Estimates, from a fitted model

Table. ML-estimated bandgap [electron-volts].
PbLa3Cl11 = 5.28
Ti0.9375Nb0.0625O2 (I41/amd, tetragonal) = 3.20
CsS6TeTl2 = 2.01
BaK4P2S8 = 3.75
MnK2As2Se6 = 1.55
P2PtCO9 = 2.87
Ti2Ca3O5F4 = 3.57
EuMgAsO = 0.97
NaGd0.8Ho0.2S2 = 3.62
As3Cd2Cl (C2/c) = 1.52
SbAsSSe2 = 1.39
Li2C1.9Si0.1 (Immm, orthorhombic) = 3.81
MgSrSO = 4.21
In0.34Ga0.66Sb0.866As0.134 = 0.46
SrNiSe2O6 (C2/c) = 3.77
Rh2SBr2 = 1.13
Ga0.02B0.98N = 5.89
CdNi2O4 = 0.91
Cu0.8Be0.2F2 = 3.83
AlHo4S8 (F-43m) = 2.81
Tl2GeAs2Se6 (P-3, trigonal) = 1.27
ZnSb2Se4 = 1.13
Al3InBa6S12 = 3.31
Rb2Gd2Ge4In2O15 = 4.12
VSe4 = 0.87
RuZrO4 (Cmmm, orthorhombic) = 1.02
YLiS2 (C2/c, monoclinic) = 3.56
K2INO3 = 3.33
GaErO3 = 4.89
NaSc(BrO3)4 = 5.02
Tl2SeBr6 = 2.04
Os2Ga2TiK2S10 = 1.26